# Predictions of a model fitted to DFT for possibly hypothetical materials

* stillwellite-type BaBPO$_5$: ML-DFT (r2SCAN) hole Frohlich coupling 6
* CaGa$_2$O$_4$ (space group P$\bar{4}$2m, tetragonal): ML-DFT (r2SCAN) hole Frohlich coupling 7
* Sb$_2$O(SeO$_4$)$_2$ (space group P4$_1$2$_1$2, tetragonal): ML-DFT (r2SCAN) hole Frohlich coupling 7
* Hf$_2$P$_6$Se$_{12}$S$_3$ (space group Pm, monoclinic): ML-r2SCAN+rVV10 and r2SCAN hole Frohlich coupling 0.9
* K5La4Si4O16F (space group I-4): ML-DFT (r2SCAN) hole Frohlich coupling 11
* LaCu2InO5 (space group Pc): ML-DFT (r2SCAN) hole Frohlich coupling 4
* Si5H8LiClO4 (space group P1): ML-r2SCAN+rVV10 and r2SCAN hole Frohlich coupling 5
* CsKCo(CN)$_4$ (space group C2/c, monoclinic): ML-DFT (r2SCAN) hole Frohlich coupling 16
* RbYO$_2$ (space group I4$_1$/amd, tetragonal): ML-DFT (r2SCAN) hole Frohlich coupling 5
* Ba$_2$ZrTiN$_4$ (space group P4mm, tetragonal): ML-DFT (r2SCAN) hole Frohlich coupling 1.7
* AlI2 (space group P1): ML-r2SCAN+rVV10 and r2SCAN hole Frohlich coupling 2.4
* Ba$_9$Pd$_8$S$_7$ (space group P1, triclinic): ML-DFT (r2SCAN) hole Frohlich coupling 2.0